Neural-network predictions for real and hypothetical materials (not first-principles results):

At the ML-r²SCAN level, Y4Pd2Al (R-3m) shows a rms Fermi velocity of 3.61 ×10⁵ m/s.
At the ML-r²SCAN level, Cu4HoTb (F-43m, #216) shows a rms Fermi velocity of 3.89 ×10⁵ m/s.
According to ML-r²SCAN, CrMo3 (Cm, #8) has a rms Fermi velocity of 5.97 ×10⁵ m/s.
At the ML-r²SCAN level, Ba16Sr12Ti3Cr9Ni5 (I4/mmm) shows a rms Fermi velocity of 1.83 ×10⁵ m/s.
According to ML-r²SCAN, GeSnSrY2 (C2/m, #12) has a rms Fermi velocity of 2.81 ×10⁵ m/s.
At the ML-r²SCAN level, CuLa7Pt4 (Cm, #8) shows a rms Fermi velocity of 2.66 ×10⁵ m/s.
According to ML-r²SCAN, Ba3PdIn3 (C2/m) has a rms Fermi velocity of 3.70 ×10⁵ m/s.
According to ML-r²SCAN, Al2FeGe (P63/mmc, #194) has a rms Fermi velocity of 4.63 ×10⁵ m/s.
According to ML-r²SCAN, La6YZr (I4mm, #107) has a rms Fermi velocity of 2.97 ×10⁵ m/s.
At the ML-r²SCAN level, Pt7Si2Sn (I4/mmm, #139) shows a rms Fermi velocity of 6.88 ×10⁵ m/s.
According to ML-r²SCAN, Sn4PtAg2Au (R-3m) has a rms Fermi velocity of 10.0 ×10⁵ m/s.
At the ML-r²SCAN level, Co4NiPtRu2 (P-3m1, #164) shows a rms Fermi velocity of 3.54 ×10⁵ m/s.
According to ML-r²SCAN, Ni3Rh2Zr5 (C2/m, #12) has a rms Fermi velocity of 2.68 ×10⁵ m/s.
At the ML-r2SCAN+U level, Ba3FeO9Ti2 (P-3m1, #164) shows a rms Fermi velocity of 2.33 ×10⁵ m/s.
At the ML-r²SCAN level, CaHo6Zr (P-6m2, #187) shows a rms Fermi velocity of 2.40 ×10⁵ m/s.
According to ML-r²SCAN, Rb3Ni2P3 (Cmcm) has a rms Fermi velocity of 3.42 ×10⁵ m/s.